Output of a DFT surrogate for real and hypothetical materials:

- Zr8NbSi7O32 [C2]: ML-r²SCAN (remark: without LO-TO splitting) highest phonon wavenumber at q = 0 (without LO–TO splitting) 1027 1/cm
- a-SiSeS (atomic ratio Si:Se:S = 28:42:30): ML-r2SCAN+rVV10 (remark: a learned potential made the glass) ΔE_form -0.43 eV per atom
- MgHgZn₂S₄ [I4̄, #82]: ML-r2SCAN+rVV10 E_form -0.93 eV per atom
- film of Re (0001) on HfO₂ (001) (tetragonal zirconia structure): ML-r2SCAN+rVV10 with HSE06 band edges Schottky barrier to the conduction band 2.01 eV
- LiSb₃O₈ [C2/c, #15], (110) facet: ML-r²SCAN γ_surf 1.27 J m-2
- In0.1875Al0.3125Ga0.5Sb/GaAs0.0625Sb0.9375 on Zn0.4375Mg0.5625Te(110): ML-HSE06 + SOC (remark: this method failed a lab check) Ec(GaAs₀.₀₆₂₅Sb₀.₉₃₇₅) - Ec(In₀.₁₈₇₅Al₀.₃₁₂₅Ga₀.₅Sb) -0.43 eV
- R-3m NaN3(01-12) on P42/mnm SnO2(100): ML-r2SCAN+rVV10 with HSE06 band edges Ev(NaN₃) - Ev(SnO₂) 1.30 eV
- Sr₂AlScSe₅ [Cmc2₁, #36]: ML-r2SCAN+rVV10 B0 46.1 GPa